# Machine-learning estimates (not first-principles results)

Sb₃₃Si₁₀Te₅₄P₃ glass was studied in ML-r²SCAN+rVV10 (remark: a learned potential made the glass), where its energy of formation from the elements equals 0.02 eV atom⁻¹. Within ML-DFT-r2SCAN, CaYZnNbO₆ (P2₁) is found to have a bulk modulus of 161 GPa. amorphous Hf83Al12Nb5 oxynitride with 26% N was studied in ML-r²SCAN+rVV10 (remark: a learned potential made the glass), where its elastic modulus equals 161 GPa. the InP(110)/AlGaN₂(100) [wurtzite (11-20)] heterojunction was studied in ML-r²SCAN+rVV10 with HSE06 band edges, where its valence band lineup (film measured from the substrate) equals 1.41 eV. Within ML-DFT-r2SCAN, Pd₃Ir on top of ZrO₂ (remark: a learned potential made the glass; this method failed a lab check) is found to have a metal gate effective work function of 4.78 eV. Within ML-DFT-r2SCAN, Zr₅In₂Cu₂Si₂BOs₃ (P-62m) is found to have an enthalpy of formation of -0.59 eV atom⁻¹. Oxygen vacancy migration in Sc₂GaO₄ (Pc) (ion charge: -2, path: the easiest) was studied in ML-r²SCAN on a learned potential's paths, where its E_mig equals 0.77 eV. Within ML-HSEsol, CsTlV₂O₆ (C2/c) is found to have a low-frequency dielectric constant of 10.1.